Output of a DFT surrogate for known or invented materials.

Crystal; Space group; Theory; Hole mass [m_e]
C32H28Cl2BiN4O2; P-1; ML-r2SCAN+rVV10; 9.4
BaThTi2Cr3P4O20; P21/c, monoclinic; ML-r2SCAN+U+rVV10; 24.9
RbK2Tl3Cl6; C2/m; ML-r2SCAN+rVV10; 3.07
Sb8Se9O3; P-1, triclinic; ML-r2SCAN+rVV10; 1.46